Learned estimates of DFT results for materials that may not exist (not calculations).

We ran ML-HSE06 + SOC on the AlAs/AlSb₀.₃₇₅P₀.₆₂₅ heterojunction on a (001) InP substrate (remark: this method failed a lab check) and found that its electron barrier from the first layer into the second is -0.07 eV.
We ran ML-HSE06 + SOC on the Al₀.₈₇₅In₀.₁₂₅Sb/AlP₀.₆₂₅As₀.₃₇₅ heterojunction on a (110) GaSb substrate (remark: this method failed a lab check) and found that its electron barrier from the first layer into the second is -0.84 eV.
When Al0.4375Ga0.5625N/In0.3125Al0.6875N on AlN(10−10) is calculated with ML-HSE06 + SOC (remark: this method failed a lab check), the electron barrier from the first layer into the second is -0.79 eV.
When Si0.75Ge0.25/Si0.90625Sn0.09375 on Si0.71875Ge0.28125(001) is calculated with ML-HSE06 + SOC (remark: this method failed a lab check), the electron barrier from the first layer into the second is -0.05 eV.
When the Al₀.₈₇₅In₀.₁₂₅N/Ga₀.₁₈₇₅Al₀.₈₁₂₅N heterojunction on a (101̄0) InN substrate is calculated with ML-HSE06 + SOC (remark: this method failed a lab check), the electron barrier from the first layer into the second is 0.17 eV.
We ran ML-HSE06 + SOC on the Ga₀.₁₈₇₅Al₀.₈₁₂₅P/Al₀.₇₅In₀.₂₅P heterojunction on a (110) Al₀.₁₂₅Ga₀.₈₇₅P substrate (remark: this method failed a lab check) and found that its electron barrier from the first layer into the second is -0.13 eV.
When the AlSb₀.₀₆₂₅As₀.₉₃₇₅/In₀.₁₈₇₅Al₀.₈₁₂₅As₀.₇₅Sb₀.₂₅ heterojunction on a (001) AlSb substrate is calculated with ML-HSE06 + SOC (remark: this method failed a lab check), the electron barrier from the first layer into the second is 0.25 eV.
When Al0.6875Ga0.3125P/InAs on Al0.3125Ga0.6875P(001) is calculated with ML-HSE06 + SOC (remark: this method failed a lab check), the electron barrier from the first layer into the second is -0.60 eV.
When the Al₀.₆₈₇₅Ga₀.₃₁₂₅As₀.₆₈₇₅P₀.₃₁₂₅/MgTe₀.₅₆₂₅Se₀.₄₃₇₅ heterojunction on a (110) Ge substrate is calculated with ML-HSE06 + SOC (remark: this method failed a lab check), the electron barrier from the first layer into the second is -0.07 eV.
We ran ML-HSE06 + SOC on InAs0.9375Sb0.0625/In0.4375Al0.4375Ga0.125Sb on InAs(001) (remark: this method failed a lab check) and found that its electron barrier from the first layer into the second is 1.25 eV.
We ran ML-HSE06 + SOC on Al0.5625Ga0.4375N/In0.25Al0.75N on GaN(10−10) (remark: this method failed a lab check) and found that its electron barrier from the first layer into the second is -0.54 eV.
When the GaSb₀.₆₈₇₅As₀.₃₁₂₅/InP heterojunction on a (001) GaSb substrate is calculated with ML-HSE06 + SOC (remark: this method failed a lab check), the electron barrier from the first layer into the second is -0.06 eV.
When the ZnTe/MgS heterojunction on a (110) Ge substrate is calculated with ML-HSE06 + SOC (remark: this method failed a lab check), the electron barrier from the first layer into the second is 0.04 eV.
We ran ML-HSE06 + SOC on the Ga₀.₅₆₂₅Al₀.₄₃₇₅As/In₀.₈₁₂₅Ga₀.₁₈₇₅As₀.₅₆₂₅P₀.₄₃₇₅ heterojunction on a (110) GaAs substrate (remark: this method failed a lab check) and found that its electron barrier from the first layer into the second is -0.64 eV.
We ran ML-HSE06 + SOC on In0.1875Al0.625Ga0.1875As0.375P0.625/In0.25Al0.75As0.3125P0.6875 on GaP(001) (remark: this method failed a lab check) and found that its electron barrier from the first layer into the second is -0.10 eV.
When the Sn₀.₁₂₅Ge₀.₈₇₅/Ge₀.₈₄₃₇₅Si₀.₁₅₆₂₅ heterojunction on a (001) Si₀.₇₅Ge₀.₂₅ substrate is calculated with ML-HSE06 + SOC (remark: this method failed a lab check), the electron barrier from the first layer into the second is 0.06 eV.